ML-r2SCAN+rVV10 predicts that amorphous 68.4HfO<sub>2</sub>·31.6In<sub>2</sub>O<sub>3</sub> (remark: a learned potential made the glass) has a formation energy E<sub>f</sub> of -2.9 eV/atom. ML-hybrid DFT (HSE06) predicts that the (11-20) surface of CaBeAlSiAs (P3m1) (from the bulk band edges) has an IP of 3.9 eV. ML-HSE06 + spin-orbit coupling gives an In<sub>0.1875</sub>Ga<sub>0.8125</sub>As<sub>0.6875</sub>Sb<sub>0.3125</sub>/Al<sub>0.375</sub>In<sub>0.625</sub>As heterostructure on GaAs(001) (remark: this method failed a lab check) a valence band offset (In<sub>0.1875</sub>Ga<sub>0.8125</sub>As<sub>0.6875</sub>Sb<sub>0.3125</sub> relative to In<sub>0.625</sub>Al<sub>0.375</sub>As) of 0.5 eV. ML-DFT (PBEsol) gives the (10-14) surface of Ca3Ni6GaB2 (R-3m) a workfunction of 3.2 eV.